These notes report only estimates from a machine-learned model of what the named methods would give, not calculations or measurements. Some random noise has been added.

Question: For a complex of an O vacancy and a W dopant on a Zr site (V_{O}–W_{Zr}) in HfZrO₄ (#7, ordered alloy structure), what is the binding energy (positive if they attract) (between neutral defects) in ML-HSE06? Answer: 2.19 eV.
According to ML-r²SCAN+rVV10, the relaxed separation energy per unit area for chromium (110)/vanadium carbide (110) with S impurities at 1.1e15 cm⁻² between film and substrate (remark: this method has passed no lab check, and failed one on pairs that react) equals 1.16 J/m².
Estimated segregation energy (minimum dopant energy over interface sites minus its energy within the semiconductor) for the Hf₃Ge₂ (U3Si2 type)/silicon (001) interface with interstitial O (remark: an idealized interface) (ML-r2SCAN): -1.62 eV.
Checked the ML-r2SCAN relaxed work of adhesion for Al-ended aluminum diboride (0001) coated with indium (101), with 2.9e14 N atoms per square centimetre at the boundary (remark: not checked against measurements) and got about 0.6 J/m².
The segregation energy (final minus initial energy as the dopant leaves the semiconductor interior for the best interface site) that ML-r2SCAN assigns to substitutional As on the Ge site at the interface of germanium (110) with an overlayer of europium disilicide (remark: an idealized interface) is about -2.0 eV.
Applied to Sr on Ge's site next to interstitial Ta in zinc-blende SiGe (F-43m, an ordered alloy), ML-HSE06 gives the Eb for neutral pair from neutral constituents (positive if bound) as about 2.5 eV.
Method: ML-HSE06; property: E_bind (neutral pair from neutral constituents, positive if bound); structure: the S–Ga complex (Sᵢ–Ga(Si)) in silicon (Si); value: about 0.61 eV.
Here the E_bind for neutral defects (positive if bound) for the Ru_Ti-H_O complex in tetragonal SrTiO3 is given by ML-HSE06 as 1.1 eV.
The predicted interface segregation energy (lowest-energy interface site minus semiconductor bulk site) for the Mg_Ge substitutional defect located at the germanium (001)/HfW₂ (relaxed from COD 1538989) boundary (remark: an idealized interface), using ML-r2SCAN, is -2.2 eV.
ML-r2SCAN | the Al interstitial placed at the lanthanum monogermanide-on-silicon (001) interface (remark: an idealized interface) | segregation energy per atom (most stable interface position minus a position inside the semiconductor) | -1.8 eV
Our ML-HSE06 estimate of the binding energy for neutral pair from neutral constituents (isolated defects minus complex) for a nearest-neighbor Cl_i–Mn_i pair in cubic calcium fluoride is 6.66 eV.
In the case of an interface holding 6.8e14 B atoms per square centimetre between niobium (110) and titanium nitride (110) (remark: this method has passed no lab check, and failed one on pairs that react), the relaxed interfacial work of separation from ML-r²SCAN+rVV10 is about 4.5 J/m².
For rutile-structured titanium dioxide (100) coated with iridium (001), with N impurities at 4.9e14 cm⁻² at the boundary (remark: this method failed a lab check: a work of adhesion's change between two substrates), the impurity-modified work of separation at the ML-r²SCAN+rVV10 level of theory is 1.0 J/m².
Entry for Sn on the Si sublattice where ytterbium (fcc) meets silicon (001) (remark: an idealized interface): ML-r2SCAN interface segregation energy (lowest-energy interface site minus semiconductor bulk site) = about -0.7 eV.
The relaxed separation energy per unit area obtained with ML-r2SCAN for an interface holding Cl at a dose of 1.2e15 cm^-2 between nickel (111) and magnesium gallate (001) (remark: not checked against measurements) is 0.02 J/m².
Q: What is the ML-HSE06 pairing energy (energy cost of separating the pair) for neutral defects for the (Re_{In} + Na_{Ga}) complex in CuAu-type In0.5Ga0.5As (an ordered alloy)? A: 1.0 eV.
